Calculated results with some random noise added

approximate HSE06 predicts that C on O's site next to Ti on Zr's site in monoclinic ZrO2 (P21/c) (remark: the host may rearrange around C_O–Ti_Zr(+6); C_O–Ti_Zr(+6) may not be converged) has a transition level below conduction band (+6/+4) of 3.03 eV.